ML estimates for real and hypothetical materials (not simulated directly).

When F replacing Te (F_Te) in tetragonal Cd1 Cu2 Si1 Te4 (space group I4̄2m, no. 121) (at the chemical potential limit most favorable to the defect) is calculated with ML-r²SCAN+rVV10 with HSE06 band edges (remark: further charges may be stable), the energy of defect formation with the Fermi level at the gap centre is 2.1 eV. We ran ML-r²SCAN+rVV10 with HSE06 band edges on F replacing Se (F_Se) in triclinic Hg1 Mg1 Se4 Zn2 (space group P1̄, no. 2) (at the chemical potential limit most favorable to the defect) (remark: further charges may be stable) and found that its energy of defect formation with the Fermi level at the gap centre is 1.5 eV. We ran an ML model of the study of a defect (r²SCAN+rVV10, against HSE06's band edges) on C replacing As (C_As) in monoclinic As2 Ba2 Cd1 (space group Cm, no. 8) (remark: further charges may be stable) and found that its defect formation energy at mid-gap under the most favorable growth conditions is 3.5 eV. When H at an interstitial site (Hᵢ) in triclinic Ga2 Ge1 O5 (space group P1̄, no. 2) is calculated with an ML model of the study of a defect (r²SCAN, against HSE06's band edges) (remark: further charges may be stable), the defect formation energy at mid-gap under the most favorable growth conditions is 0.0 eV. We ran ML-r²SCAN+rVV10 with HSE06 band edges on an Ag-on-Ba antisite defect (Ag_Ba) in triclinic Ag1 Ba1 Bi1 H3 Se6 Y3 (space group P1̄, no. 2) (at the chemical potential limit most favorable to the defect) (remark: further charges may be stable) and found that its energy of defect formation with the Fermi level at the gap centre is 0.7 eV. We ran ML-r²SCAN+rVV10 with HSE06 band edges on Sn replacing Sb (Sn_Sb) in cubic Ag1 Ba2 Sb1 (space group Fm3̄m, no. 225) (at the chemical potential limit most favorable to the defect) (remark: further charges may be stable) and found that its energy of defect formation with the Fermi level at the gap centre is 0.2 eV. When Zn replacing Ga (Zn_Ga) in orthorhombic Ga1 Mg2 N4 Sb1 (space group Pmn2₁, no. 31) is calculated with an ML model of the study of a defect (r²SCAN, against HSE06's band edges) (remark: further charges may be stable), the defect formation energy at mid-gap under the most favorable growth conditions is 1.5 eV. When interstitial Ni in Mg3HgS4 (space group P-43m) is calculated with an ML model of the study of a defect (r²SCAN, against HSE06's band edges) (remark: further charges may be stable), the defect formation energy at mid-gap under the most favorable growth conditions is 1.6 eV. When interstitial Y in YNaO2 (space group P63/mmc) (in the growth that favours it most) is calculated with ML-r²SCAN with HSE06 band edges (remark: further charges may be stable), the energy of defect formation with the Fermi level at the gap centre is 2.6 eV. We ran ML-r²SCAN with HSE06 band edges on Dy on Ni's site in NiB4O7 (space group Pmn21) (in the growth that favours it most) (remark: further charges may be stable) and found that its energy of defect formation with the Fermi level at the gap centre is 2.9 eV. When an erbium-on-copper antisite in BaErCuTe3 (space group Cmcm) (under the most favorable growth conditions for the defect) is calculated with ML-r²SCAN+rVV10 with HSE06 band edges (remark: further charges may be stable), the energy of defect formation with the Fermi level at the gap centre is 2.3 eV. When the Se vacancy (V_Se) in orthorhombic Cu1 Na1 Se3 Zr1 (space group Pnma, no. 62) (at the chemical potential limit most favorable to the defect) is calculated with ML-r²SCAN+rVV10 with HSE06 band edges (remark: further charges may be stable), the energy of defect formation with the Fermi level at the gap centre is 1.9 eV.